Surrogate-model predictions

{"compound": "α-quartz SiO2", "system": "complex of the Na_i defect and an extra O atom between lattice sites at nearest-neighbour separation", "method": "surrogate HSE06", "remark": "shallow levels aren't counted", "0/-1 level below the conduction band minimum [eV]": 4.52}